These calculated values have been blurred a little, so none is exact.

Approximate r2SCAN+rVV10 with HSE06 band edges predicts the valence-band edge of TiPtGe above that of ScAlN2 for cubic TiPtGe(110) on top of orthorhombic ScAlN2(010) [wurtzite (10-10)] to be 1.9 eV.
In the case of cubic CdSe(110) on top of cubic AlAs(100), the valence-band edge of CdSe above that of AlAs from approximate r2SCAN+rVV10 with HSE06 band edges is -0.6 eV.
Within approximate r2SCAN+rVV10 with HSE06 band edges, the valence-band edge of Ag3PSe4 above that of InSe for orthorhombic Ag3PSe4(010) on top of InSe(0001) [P-6m2] comes to about 0.11 eV.
Density functional theory with approximate r2SCAN+rVV10 with HSE06 band edges puts the valence-band edge of SnSb2Te4 above that of Li2Se for rhombohedral SnSb2Te4(0001) on top of cubic Li2Se(111) at 0.50 eV.
Our approximate r2SCAN+rVV10 with HSE06 band edges estimate of the valence-band edge of ZnWO4 above that of ZrO2 for monoclinic ZnWO4(111) on top of monoclinic ZrO2(11-1) is about -0.2 eV.
What does approximate r2SCAN+rVV10 with HSE06 band edges give for the valence-band edge of La4Ti3O12 above that of InGaO3 of rhombohedral La4Ti3O12(0001) on top of hexagonal InGaO3(0001)? about 0.24 eV.
